# ML estimates for possibly hypothetical materials

Crystal, Space group, Method, Conduction-band spin-splitting coefficient α [eV Å]
Cs3TlBr4, No. 139, ML-r²SCAN + spin-orbit coupling, 0.0000
AuGaS2, No. 49, ML-r²SCAN + spin-orbit coupling, 0.0000
Ge14H13AgClN5O4, No. 11, ML-r²SCAN + spin-orbit coupling, 0.0000
Ca5SiAs2O12, No. 11, ML-r²SCAN + spin-orbit coupling, 0.0000